Estimated by a model fitted to DFT

Q: What does surrogate r2SCAN+rVV10 give for β-Ta2N(10-10) on top of CrSi2-type niobium digermanide (10-11)?
A: The interfacial work of separation is 3.36 J/m².